Calculated results with some random noise added

{"compound": "m-ZrO2", "system": "complex formed by Ta substituting for Zr and Y substituting for Zr", "method": "approximate hybrid DFT (HSE06)", "pairing energy for (Ta_Zr–Y_Zr) (q = -1) from Ta_Zr (q = 0) + Y_Zr (q = -1) (> 0 is attractive) [eV]": 0.33}
{"compound": "α-Al2O3", "space_group": "R-3c", "system": "vacancy of O next to a vacancy of O", "method": "approximate hybrid DFT (HSE06)", "pairing energy for (V_O–V_O) (q = 0) from V_O (q = 0) + V_O (q = 0) (> 0 is attractive) [eV]": 0.94}
{"compound": "AlN", "system": "complex formed by Ga substituting for Al and Ti substituting for Al", "method": "approximate hybrid DFT (HSE06)", "pairing energy for Fermi energy at the conduction band edge (> 0 is attractive) [eV]": -0.01}
{"compound": "ferroelectric orthorhombic HfO2", "system": "complex formed by Si substituting for Hf and Ti substituting for Hf", "method": "approximate hybrid DFT (HSE06)", "pairing energy for (Si_Hf–Ti_Hf) (q = 0) from Si_Hf (q = 0) + Ti_Hf (q = 0) (> 0 is attractive) [eV]": 0.64}
{"compound": "4H-SiC", "system": "complex formed by Ge substituting for Si and P substituting for C", "method": "approximate hybrid DFT (HSE06)", "pairing energy for (Ge_Si–P_C) (q = +1) from Ge_Si (q = 0) + P_C (q = +1) (> 0 is attractive) [eV]": 0.13}
{"compound": "GaP", "system": "complex formed by Cd substituting for Ga and Mg substituting for Ga", "method": "approximate hybrid DFT (HSE06)", "pairing energy for (Cd_Ga–Mg_Ga) (q = -2) from Cd_Ga (q = -1) + Mg_Ga (q = -1) (> 0 is attractive) [eV]": -0.56}
{"compound": "sinoite (Si2N2O)", "system": "complex formed by F substituting for O and F substituting for O", "method": "approximate hybrid DFT (HSE06)", "remark": "the host may rearrange around F_O(0)", "pairing energy for neutral pair from neutral constituents (> 0 is attractive) [eV]": 2.3}
{"compound": "Si", "system": "complex formed by P on a lattice site and an interstitial Ni atom", "method": "approximate hybrid DFT (HSE06)", "pairing energy for (P_Si–Ni_i) (q = +1) from P_Si (q = +1) + Ni_i (q = 0) (> 0 is attractive) [eV]": 0.27}